Estimated by a model fitted to DFT

According to surrogate HSE06, a complex of a Ge_Al substitution and W on the Al site in α-Al2O3 has a neutral complex dissociation energy of 0.97 eV.
According to estimated r2SCAN, P_In bound to a nearest-neighbour In vacancy carrying total charge -1 in bixbyite In2O3 has a migration energy of 2.66 eV.
According to ML-HSE, As on O's site next to interstitial vanadium (V, which isn't a vacancy) in monoclinic HfO2 (space group P21/c) has an Eb for As_O⁺¹ + vanadiumᵢ⁺³ → (As_O–vanadiumᵢ)⁺⁴ (> 0 is attractive) of 0.26 eV.
At the ML-estimated HSE06 level, an empty Si lattice site and the W_Si substitutional defect on neighbouring sites in 3C-SiC shows an equilibrium binding energy at the conduction band's bottom of 1.61 eV.
At the ML-HSE06 level, the Mn-on-Ga substitution adjacent to Te substituting for N in wurtzite GaN (space group P63mc) shows a binding energy with pair and constituents neutral of 2.62 eV.
According to surrogate HSE, the vanadium interstitial adjacent to the vanadium interstitial in wurtzite AlN (space group P63mc) has a pairing energy (Fermi level in the middle of the gap, positive if bound) of 0.85 eV.